Estimates, from a fitted model

For each compound: ML-estimated band gap [eV]; ML-estimated bulk modulus B [GPa]
Dy0.3Sm1.7CuO4 is 1.73 143
EuTbCuO3 is 1.94 103
Fe1.9336Sn0.0664O3 is 2.17 205
Sr₃Se₃FO₈ is 4.50 54
AlSb₀.₉₄As₀.₀₆ is 1.62 58
Ga₃Te₁.₅₃Se₁.₄₇ is 1.66 33.0
MnBaO₂ is 2.55 83
Cs₄Mg₂Ge₇Se₁₇ is 2.11 18.8
monoclinic Cu₀.₉₄Ag₀.₀₆Br₂ (C2/m) is 1.42 14.6
triclinic V₂Tl₄S₁₁ (P1̄) is 1.51 23.3
YbP₀.₈Sb₁.₂S₄ is 1.61 33.0
AgSb3PbSe3S3 is 1.11 32.5
ordered AlAs₀.₂₅P₀.₇₅ is 2.25 86
Rb₀.₀₄Hf₀.₉₆Ho₂S₅ is 1.51 88
Zn2NI0.53Br0.47 is 2.97 70
KCrS₀.₂Se₁.₈ is 1.33 49.6
TiCo1.8Ni0.2O5 is 1.73 191
BaZrO₀.₇₉Se₂.₂₁ is 1.57 70
K3Ga3Si7S20 is 3.72 26.7
K₂SeI₆ is 1.32 14.0
Sr2Mn3Cu2H6O10 is 2.21 61
AlP(TeO4)2 is 4.66 48.1
SnSeO is 1.49 55
Ba₀.₄Zn₀.₆Sc₃AgS₆ is 1.91 78
BaTa₂O₆ is 3.65 133
InP₀.₉₂Sb₀.₀₈ is 1.17 67
CuSb₂MoO₇ is 1.71 49.9
Ti₀.₉Ir₀.₁O₂ is 2.64 212
RbTaTi3S3O6 is 1.73 60
Cs2K3AsSe11 is 1.76 14.2
As₂OsTe₉ is 0.25 30.7
ZnGd₂S₁.₉Te₂.₁ is 1.49 51